Estimates for ideal, clean interfaces

P-3m1 MgI2(01-11) on P42/mbc SeO2(100) by ML-estimated r2SCAN+rVV10 => work of separation 0.3 J/m²
LiPd(0001) [P-6m2] on a ZnTiO<sub>3</sub>(10-14) [R-3] substrate by ML-estimated r2SCAN+rVV10 (remark: this method failed a lab check: work of separation) => work of separation 2.1 J/m²
Y<sub>2</sub>BiO<sub>2</sub>(001) [I4/mmm] on a MgSiAs<sub>2</sub>(001) [I-42d] substrate by ML-estimated r2SCAN+rVV10 (remark: this method failed a lab check: work of separation) => work of separation 2.3 J/m²
Ag(111) [Fm-3m] on a WS<sub>2</sub>(0001) [P6<sub>3</sub>/mmc] substrate by ML-estimated r2SCAN+rVV10 (remark: this method failed a lab check: work of separation) => work of separation 0.7 J/m²
PdGa(111) [P2<sub>1</sub>3] on a HfTe<sub>5</sub>(010) [Cmcm] substrate by ML-estimated r2SCAN+rVV10 => work of separation 1.1 J/m²
CdSnAs<sub>2</sub>(110) [I-42d] on a SnF<sub>3</sub>(110) [Fm-3m] substrate by ML-estimated r2SCAN+rVV10 => work of separation 0.5 J/m²
VIr<sub>3</sub>(100) [Pm-3m] on a HfS<sub>2</sub>(0001) [P-3m1] substrate by ML-estimated r2SCAN+rVV10 (remark: this method failed a lab check: work of separation) => work of separation 1.6 J/m²
P63/mmc Ti(10-10) on P4/mmm CoPt(001) by ML-estimated r2SCAN+rVV10 => work of separation 5.7 J/m²